ML estimates for real and hypothetical materials (not calculations)

When La2CoMnO6 (P21/c) is calculated with ML-r²SCAN+U (remark: without LO-TO splitting), the top zone-centre optical mode is 630 cm⁻¹. We ran an ML model of a dielectric-dependent hybrid+SOC on the junction between K0.5Na0.5TaO3 and SrGeO3 on SrTiO3(001) (remark: this method failed a lab check) and found that its conduction band step from K0.5Na0.5TaO3 to SrGeO3 is -1.52 eV. When the junction between Ge and Hg0.125Cd0.3125Mg0.5625S on AlAs0.625P0.375(001) is calculated with ML-HSE06+SOC (remark: this method failed a lab check), the valence band step from Hg0.125Cd0.3125Mg0.5625S to Ge is 2.26 eV. We ran ML-r²SCAN+rVV10 with HSE06 band edges on a CuPd(110)/CaMoO4(001) stack and found that its Ec − EF at the interface is 0.84 eV. When Ca2MnO6H6 (P2_1/c) is calculated with ML-r²SCAN+U (remark: without LO-TO splitting), the top zone-centre optical mode is 3775 cm⁻¹. When calcium-site lithium (LiCa) in calcium lanthanum rhodium oxide Ca3LaRhO6 (R-3c) is calculated with ML-HSE06 (remark: further charges may be stable), the (0/−) charge transition level above the VBM is 0.55 eV. When LaTbMgGa intermetallic (F-43m) is calculated with ML-PBEsol, the electrical resistivity at 300 K is 69 μΩ-cm. We ran ML-HSE06+SOC on the junction between Zn0.0625Cd0.9375S and In0.3125Ga0.6875As on GaP0.0625Sb0.9375(001) (remark: this method failed a lab check) and found that its conduction band step from Zn0.0625Cd0.9375S to In0.3125Ga0.6875As is -0.25 eV. When CaHfP2O8 (P-3m1) is calculated with ML-r²SCANh, the low-frequency dielectric constant is 14.4. We ran ML-r²SCAN+rVV10 with HSE06 band edges on Ge(100) [Fd-3m] covered by BaSe(100) [Fm-3m] and found that its valence band step from Ge to BaSe is -2.02 eV. When the yttrium copper germanide Y2Cu2Ge3 (Cmcm) is calculated with ML-r2SCAN, the ΔHf is -0.66 eV/atom. We ran ML-r2SCAN on Zn3Au on an amorphous ZrO2 substrate (remark: a learned potential made the glass) and found that its rigid work of separation is 0.93 J/m². When a (111)-oriented surface of IrCu2In7 intermetallic (P4/mnc) is calculated with ML-r2SCAN, the surface formation energy is 0.78 J/m². We ran ML-r2SCAN on the a-SiO2/a-HfO2 heterostructure with a ternary oxide interlayer of 50 cation% Ba and 50 cation% Ga (remark: a learned potential made the glass; this method failed a lab check; the HfO2 is largely crystalline) and found that its ΔVT is -0.747 V. When the junction between In0.3125Ga0.6875As0.8125Sb0.1875 and In0.25Al0.75As on InP(001) is calculated with ML-HSE06+SOC (remark: this method failed a lab check), the valence band step from In0.25Al0.75As to In0.3125Ga0.6875As0.8125Sb0.1875 is 0.54 eV. When Ca on an amorphous SiO2 substrate is calculated with ML-r2SCAN (remark: a learned potential made the glass; this method failed a lab check), the gate electrode EWF is 2.97 eV.